Estimates, from a fitted model

ML-estimated room-temperature thermal conductivity [W/(m K)]:
ErRbTe2 is 1.59
Ga0.5In0.5S (Pnnm, No. 58) is 2.03
SrH2O2 is 8.1
Ti0.3CoSbNi0.7 is 14.1
magnesium germanium diarsenide (MgGeAs2) is 8.4
PdNb2S6 is 13.0
NaCsSb3O10 is 2.80
Cd0.42Hg0.58Te is 1.00
CuGa0.5Sn1.5S4 is 1.53
Fe2Ba3B4O12 (Pnma, No. 62) is 3.38
NiInNd is 10.0
Cl2Si2O5 (P21/c, No. 14) is 4.29
BaZrGe2O7 is 2.11
Ir3YCsO8 is 3.59
Sr1.004Ni0.1964Mg0.7856Fe0.011Mn0.003C2O6 is 3.06
Sb2Ag is 16.6
Mg2Ge0.15Si0.85 is 4.33
MoCs2Se3O is 0.67
RbAsPbS4 is 0.74
Zr1.064Sc0.056Ir0.98Sb0.9 (F-43m, No. 216) is 6.4
Pr0.1Zr1.9Sb is 4.56
FeGeTe is 5.6
Ga5Yb3O12 is 5.9
As3Ru (Im-3) is 9.7
Sc2Ge2Cd (P4/mbm, No. 127) is 16.3
Ni0.4Mg0.6O is 13.8
Ag2VCsS4 is 0.50
Mn2Mg3Rb6Te2Se6 is 0.84
Sc3Nd5O12 is 2.77
Zn4Rb3KAs4 is 2.12
platinum dibromide (PtBr2) is 3.78
Ru2LaSr3O9 (P63/mmc, No. 194) is 1.72